Provenance: each value below was estimated by a machine-learned model emulating the named method, and none was calculated or measured. Some random noise has been added.

Question: For interstitial Co held at a single Te2V defect in Ge (Fd-3m) (remark: all defects neutral), what is the stepwise interstitial binding energy in ML-predicted HSE06? Answer: about 2.6 eV.
With ML-predicted r2SCAN, the segregation energy (final minus initial energy as the dopant leaves the semiconductor interior for the best interface site) for the V3Ge/SiGe(110) heterointerface hosting a single C atom replacing Si (remark: an idealized interface) is -1.28 eV.
With exchange and correlation described by ML-predicted r2SCAN, the relaxed separation work for the Rh(111)/Si-ended La2SiO5(010) (X1 oxyorthosilicate structure) boundary decorated with an amount of N equivalent to 0.30 ML (remark: not checked against measurements) is 0.6 J/m2.
Next is a single Pd atom replacing Ge in the first coordination shell of substitutional F on the Si site in SiGe (remark: all defects neutral), where ML-predicted HSE06 puts the defect-defect binding energy at about 1.93 eV.
The short answer is that the ML-predicted HSE06 defect-defect binding energy for the 1NN complex of the Pd interstitial with the Ti_Zn substitutional defect in wurtzite ZnO (remark: all defects neutral) is 1.5 eV.
Density functional theory with ML-predicted HSE06 puts the binding energy (neutral pair relative to its separate neutral parts, positive if bound) for one S atom in an interstitial position paired with Ti substituting for Ga at nearest-neighbour distance in InGaAs2 (P-4m2) at about 1.4 eV.
We consider an overlayer of Pt(111) on ZnO(11-20) (wurtzite structure) with 9.2 atoms/nm² of Si at the buried interface (remark: not checked against measurements), for which the ML-predicted r2SCAN relaxed separation work (lower of the values for leaving the impurity on the film or on the substrate) is 2.03 J/m2.
The ML-predicted r2SCAN functional places the work of separation after relaxation for Pd(111) deposited over Cr at a dose of 4.4e14 cm^-2 on polar orthorhombic hafnia-type HfO2(210) (remark: not checked against measurements) at about 1.2 J/m².
In this work, the interfacial dopant segregation energy for an extra Cu atom between lattice sites at the interface of BaGe on Si(111) (remark: an idealized interface) at the ML-predicted r2SCAN level is -1.20 eV.
For Ti-ended Ti2AlC(0001) (211 MAX structure) coated with Pb(001), with 7.2 atoms/nm² of C at the boundary (remark: not checked against measurements), ML-predicted r2SCAN gives the interfacial work of separation (both surfaces relaxed, impurity retained by the one that binds it more strongly) as about 1.2 J/m2.
ML-predicted r2SCAN predicts the segregation energy (final minus initial energy as the dopant leaves the semiconductor interior for the best interface site) for interstitial Mn at the buried interface of Hf (hcp)-covered Ge(110) (remark: an idealized interface) to be -2.66 eV.
ML-predicted r2SCAN predicts the bulk-to-interface transfer energy (dopant energy at the best interface site minus that in the semiconductor) for Lu3Si5 on Ge(110) with substitutional Bi at the interface (remark: an idealized interface) to be about -1.50 eV.
Density functional theory with ML-predicted r2SCAN puts the film-substrate work of separation (including relaxation, with the impurity remaining on the surface where it is more stable) for Ru(0001) deposited over 8.0 atoms of Cl per square nanometre on YF3(001) (β-YF3 structure) (remark: not checked against measurements) at 0.1 J/m².
As for Nb at an interstitial site at the interface that SiGe(001) forms with Na (remark: an idealized interface), the interface segregation energy with ML-predicted r2SCAN comes out at about -1.19 eV.
